Crystal; Functional; Remark; Electron barrier height [eV]
Ti3Au/ZnO(10-10) stack; ML-r2SCAN with HSE06 band edges; this method failed a lab check; -0.27
Sc3CoC4 on GaAs(110); ML-r2SCAN with HSE06 band edges; this method failed a lab check; 0.45
Y5Sn3/Ge(001) stack; ML-r2SCAN with HSE06 band edges; this method failed a lab check; 0.30
Be5Au/H-terminated diamond(001) stack; ML-r2SCAN with HSE06 band edges; this method failed a lab check; 4.91